Estimates for ideal, clean interfaces

1. tetragonal dihafnium silicide (211)/rhombohedral RbLuSe<sub>2</sub>(0001) stack: ML-estimated r2SCAN+rVV10 (remark: this method failed a lab check: work of separation) work of separation 0.32 J/m²